Machine-learning estimates for materials that may not exist (not first-principles results):

Ni(111)/ML WS₂ junction by ML-r2SCAN+rVV10 → unrelaxed interfacial cleavage energy 1.2 J/m^2